Approximate values from a learned model for materials that may not exist.

ML-r2SCAN run on CrAgAu6 (P-43m) finished: shear modulus = 24.4 GPa
ML-r2SCAN with HSE06's shift run on Hf0.62Zn0.22B0.16O1.7 glass (remark: a learned potential made the glass; this method failed a lab check) finished: estimated Tauc gap = 5.29 eV
ML-r2SCAN run on crystalline Mo3Ta on amorphous HfO2 (remark: a learned potential made the glass) finished: unrelaxed work of separation = 2.77 J/m²
an ML model of the study of adsorption in HSE06 (starting from r2SCAN's structures) run on Ho3ZrN4 (120) (Cmmm, No. 65) finished: adsorption energy of CO by HSE06 = -0.95 eV